1. Cu, dilute Ti dopant: ML-r²SCAN solution energy referenced to the solute's elemental chemical potential 0.26 eV